{"formula": "amorphous Ti0.7Pr0.3O1.65/GaN insulator-semiconductor interface", "xc": "ML-r²SCAN with hybrid band edges", "remark": "a learned potential made the glass; this method failed a lab check; 4f levels left out", "electron barrier [eV]": 0.94}